1. Ba1 In12 Ni4 in #204, In–Ni exchange defect, charge: 0: ML-r2SCAN meta-GGA energy to exchange two nearby atoms 2.03 eV
2. a-SiO2/a-HfO2 (oxide layer: 50% Rb + 50% Sc): ML-r2SCAN meta-GGA (remark: a learned potential made the glass; this method failed a lab check; the HfO2 is largely crystalline) threshold shift -1.138 V
3. Sr3SmRu2H12 in P-4m2: ML-r2SCAN meta-GGA formation energy -0.59 eV per atom
4. Be1 Ni1 Ti2 in #123, (102) slab: ML-RPBE adsorption energy of Cl by RPBE -2.35 eV
5. C24H8 in #36: ML-r2SCAN meta-GGA mean linear thermal expansion at 300 K 9.8 ppm/K
6. CuZn(110) on monazite-structured lanthanum phosphate (010): ML-r2SCAN+rVV10 with HSE06 band edges electron barrier 3.58 eV
7. β-Al0.5In0.25Ga1.25O3–β-(Al0.625Ga0.375)2O3 heterointerface, pseudomorphic on β-Al0.75Ga1.25O3(−201): an ML model of a dielectric-dependent hybrid + spin-orbit coupling (remark: this method failed a lab check) hole barrier from the first layer into the second 0.52 eV
8. Hf3Te2Se4 in P31m: ML-r2SCAN+rVV10 predicted band gap 0.30 eV
9. Ga5 Li3 O8 in #166: ML-r2SCAN meta-GGA shear modulus 80 GPa
10. Pt(001) on CaO(110) (rock salt structure): ML-r2SCAN+rVV10 with HSE06 band edges electron barrier 2.71 eV
11. Au2 Ca1 F8 in #12, (110) slab, from the bulk band edges: ML-HSE06 hybrid DFT ionization energy 10.11 eV
12. InGaAs (In fraction 0.0625)–In0.0625Al0.5Ga0.4375As heterointerface, pseudomorphic on Hg0.1875Zn0.8125S(110): ML-HSE06 + spin-orbit coupling (remark: this method failed a lab check) hole barrier from the first layer into the second 0.28 eV
13. Ge1 Ir1 Pd1 in #62: ML-r2SCAN meta-GGA shear modulus 49.0 GPa
14. Be(0001) on BeO(11−20) (wurtzite structure): ML-r2SCAN+rVV10 with HSE06 band edges electron barrier 5.26 eV
15. Ba9 O12 Ra6 S8 in #11: ML-r2SCANh formation energy -2.46 eV per atom
16. Fd-3m TiW(100) [bcc (100)]/Fm-3m holmium arsenide (100) stack: ML-r2SCAN+rVV10 (remark: this method failed a lab check) work of separation 2.31 J/m²
17. amorphous Zn0.52Hf0.48Ox: ML-r2SCAN with HSE06's shift (remark: a learned potential made the glass; this method failed a lab check) predicted Tauc gap 4.24 eV
18. Fr4K3RbSn8Br24 in R3: ML-r2SCAN+rVV10 hole mass 0.298 m_e
19. S3 Sr2 Zn1 in #62, (101) slab, from the bulk band edges: ML-r2SCAN+rVV10 ionization energy 4.76 eV
20. Ba1 Nb2 O6 in #60: ML-r2SCAN meta-GGA mean linear thermal expansion at 300 K 8.6 ppm/K
21. L12 Zr3In, (110) slab: ML-r2SCAN+rVV10 work function 3.83 eV
22. Pnma lanthanum yttrium oxide (110) covered by Pnma nickel monosilicide (001): ML-r2SCAN+rVV10 with HSE06 band edges (remark: this method failed a lab check) electron barrier 2.54 eV
23. amorphous Si0.5Zn0.4Sn0.1Ox: ML-r2SCAN+rVV10 (remark: a learned potential made the glass) formation energy -2.38 eV/atom
24. O1 Se1 Zn2 in #122: ML-HSE06 hybrid DFT electronic permittivity 5.47